Surrogate-model predictions

According to ML-HSE06, a complex of substitutional Cu on the Ga sublattice and a missing Ga atom in wurtzite GaN has a binding energy with pair and constituents neutral of 1.42 eV.
According to ML-estimated HSE06, B on Hf's site next to W on Hf's site in m-HfO2 has an association energy for B_Hf(-2) + W_Hf(-1) → B_Hf–W_Hf(-3) of 0.13 eV.
According to ML-predicted HSE06, a nearest-neighbor pair of Zr at an Al site and Re replacing an Al atom in alpha-Al2O3 has a binding energy (positive if they attract) (Re_Al(0) + Zr_Al(+1) → Re_Al–Zr_Al(+1)) of 0.64 eV.
At the estimated HSE06 level, B on the C site next to an Y atom occupying a Si site in β-SiC shows a pair binding energy at total charge -1 of 0.87 eV.
At the surrogate HSE06 level, Mg substituting for Si paired with a C interstitial in α-quartz SiO2 shows a binding energy (Fermi level at mid-gap) of 2.92 eV.